Estimated by a model fitted to DFT

1. monoclinic HfO2 (P21/c), Li interstitial and the Y_Hf substitutional defect side by side: surrogate HSE06 binding energy in the neutral charge state 5.28 eV
2. MoS2 (P63/mmc), Ru in interstitial configuration carrying total charge +3, bulk 2H: estimated r2SCAN energy barrier for diffusion (excluding formation) 1.42 eV
3. alpha-quartz SiO2 (P3221), Si vacancy paired with a F atom at an interstitial site: ML-estimated HSE06 energy released by the reaction v_Si(0) + F_i(-1) → v_Si–F_i(-1) 1.7 eV
4. 4H-SiC (P63mc), complex of Pt substituting for C and a Cu atom at an interstitial site: estimated HSE06 (remark: shallow levels aren't counted) depth of the +3/+2 level below the CBM 2.9 eV
5. c-Si, Be_Si-Li_i complex: ML-estimated HSE06 binding energy of the neutral pair 2.13 eV
6. ZnS, interstitial Zr atom with charge +2, zinc-blende: ML-estimated r2SCAN energy barrier for diffusion (excluding formation) 1.22 eV
7. theta-Al2O3, As occupying one O site next to substitutional Y on the Al site: ML-HSE06 Fermi-level-dependent binding energy at mid-gap 0.14 eV
8. C, diffusing Co interstitials, q = +3, diamond-cubic: surrogate HSE06 migration barrier 1.93 eV
9. bixbyite Sc2O3, nearest-neighbor pair of a Ga_Sc substitution and C replacing an O atom: ML-HSE06 association energy for C_O(+6) + Ga_Sc(0) → C_O–Ga_Sc(+6) 1.03 eV
10. wurtzite AlN, lanthanum replacing an aluminum atom next to sodium in place of one aluminum atom: ML-predicted HSE06 binding energy when E_F lies at mid-gap 0.12 eV
11. β-Si3N4, nearest-neighbor pair of O substituting for N and a Cd_Si substitution: surrogate HSE06 binding energy with the Fermi level at mid-gap 2.52 eV
12. Hf0.5Zr0.5O2 in hafnia's polar orthorhombic form, with Hf and Zr in alternate (001) planes, N_O-Fe_i complex: ML-estimated HSE06 (remark: shallow levels aren't counted) +6/+4 level relative to the VBM 1.17 eV
13. zinc-blende BN, complex of Nb at a B site and a Cu_i interstitial: ML-predicted HSE06 (remark: shallow levels aren't counted) E_C − ε(+4/+3) 5.63 eV
14. quartz-type GeO2, Mg on the Ge sublattice directly beside Y at a site normally held by Ge: surrogate HSE06 (remark: shallow levels aren't counted) distance of the +1/0 level below the conduction band 3.9 eV
15. ZnTe (F-43m), S interstitial carrying total charge 0, zinc-blende: ML-estimated r2SCAN energy barrier for diffusion (excluding formation) 0.61 eV
16. monoclinic Ga2O3, Ta on the Ga site beside a Mo_Ga substitution: estimated HSE06 (remark: shallow levels aren't counted) thermodynamic charge transition level (+4/+3) from the valence band 1.36 eV
17. bixbyite In2O3 (Ia-3), vacancy of In next to interstitial Na: surrogate HSE06 binding energy of the complex formed via v_In(-3) + Na_i(+1) → v_In–Na_i(-2) 2.45 eV
18. GaAs (F-43m), interstitial Mn carrying total charge 0, zinc-blende: ML-r2SCAN activation energy for migration 0.42 eV
19. α-GaN, calcium on the gallium site paired with an extra, interstitial iron atom: surrogate HSE06 charge-neutral pair binding energy 3.04 eV
20. SiGe, ordered as zinc blende (the real alloy is random), nearest-neighbor pair of Cd in place of one Ge atom and B on the Si site: ML-estimated HSE06 neutral-state association energy 0.43 eV
21. zinc-blende GaSb, -1 state of the Y_Ga-V_Ga pair: ML-estimated r2SCAN long-range migration barrier 1.92 eV
22. monoclinic ZrO2 (P21/c), B_Zr-Be_Zr pair: surrogate HSE06 (remark: shallow levels aren't counted) ε(+1/0) − E_V 0.81 eV
23. wurtzite ZnO, Ag on Zn's site next to interstitial F: ML-HSE06 complex binding energy for total charge -1 0.55 eV
24. cubic InP (F-43m), Cd on In's site next to Ge on In's site: ML-HSE06 binding energy in the neutral charge state 1.67 eV